Estimated by a model fitted to DFT

surrogate r2SCAN+rVV10 predicts that AuZn(111) covered by PdAs₂(111) has a work of separation of 2.05 J/m^2.
surrogate r2SCAN+rVV10 predicts that NbSe₂(0001) covered by Li(110) has a work of separation of 2.2 J/m^2.